Machine-learning estimates, not calculations

Calculations on La on Al's site next to Mo on Al's site in α-Al2O3 with ML-HSE06 (remark: shallow levels aren't counted) yield a +1/0 level relative to the VBM of 4.41 eV. Calculations on a single Si vacancy and one Li atom in an interstitial position on neighbouring sites in β-Si3N4 with surrogate HSE06 yield a binding energy (positive if they attract) (Fermi level at the valence band's top) of 1.05 eV. With ML-predicted HSE06, we obtain for Nb substituting for Si paired with interstitial F in α-quartz SiO2 [P3221] a binding energy of the +1 complex of 0.61 eV. With ML-predicted HSE06, we obtain for a nearest-neighbor pair of a scandium atom occupying a hafnium site and barium substituting for hafnium in ferroelectric orthorhombic HfO2 a binding energy of the complex formed via Ba_Hf(-2) + Sc_Hf(-1) → Ba_Hf–Sc_Hf(-3) of -0.17 eV. With ML-predicted HSE06, we obtain for the P_N-Mn_i complex in bulk hexagonal BN a binding energy of the +2 complex of 0.93 eV. With estimated HSE06, we obtain for a nearest-neighbor pair of an extra, interstitial fluorine atom and a Be_i interstitial in 4H-SiC (remark: shallow levels aren't counted) a ε(+1/-1) above the valence band maximum of 2.63 eV. With ML-predicted HSE06, we obtain for the V_Zn defect paired with one Co atom in an interstitial position at nearest-neighbour distance in zinc-blende ZnS (remark: shallow levels aren't counted) a location of ε(0/-1) above the valence band edge of 1.42 eV. With estimated HSE06, we obtain for Cl at an interstitial site immediately neighbouring an extra Cl atom between lattice sites in germanium an energy released by the reaction Cl_i(+1) + Cl_i(+1) → Cl_i–Cl_i(+2) of 0.51 eV. With ML-estimated HSE06, we obtain for a single C interstitial directly beside one Cr atom in an interstitial position in monoclinic ZrO2 a binding energy (positive if they attract) (Fermi level at the conduction band's bottom) of 0.7 eV. Calculations on a complex of Y on the Hf sublattice and an empty Hf lattice site at nearest-neighbour separation in hafnon, HfSiO4 with ML-predicted HSE06 yield a binding energy (attraction positive) for Y_Hf(-1) + v_Hf(0) → Y_Hf–v_Hf(-1) of 0.14 eV. Calculations on the Te_Si-Mn_i pair in Si-I with ML-predicted HSE06 (remark: shallow levels aren't counted) yield a +1/0 level relative to the VBM of 1.13 eV. Calculations on a complex of a Hf atom occupying a Ga site and interstitial Li in wurtzite GaN with ML-HSE06 yield a binding energy for all-neutral constituents of -0.39 eV. With ML-HSE06, we obtain for interstitial C next to interstitial Co in MgO [Fm-3m] (remark: shallow levels aren't counted) a (+1/0) level measured from the valence band maximum of 4.17 eV. Calculations on a missing zirconium atom beside a Mg_Hf substitution in Hf0.5Zr0.5O2 in hafnia's polar orthorhombic form, with Hf and Zr in alternate (001) planes with ML-estimated HSE06 (remark: shallow levels aren't counted) yield a charge transition level (-2/-3) below the conduction band minimum of 3.57 eV. With ML-predicted HSE06, we obtain for Ca occupying one Ga site immediately neighbouring the Cu interstitial in zinc-blende GaAs [F-43m] a pair binding energy (Ca_Ga(-1) + Cu_i(+1) → Ca_Ga–Cu_i(0)) of 0.53 eV. Calculations on Ti-site Ta with an adjacent Ti vacancy, q = -3 in TiO2 [P42/mnm] (rutile) with estimated HSE06 yield a long-range migration barrier of 2.47 eV.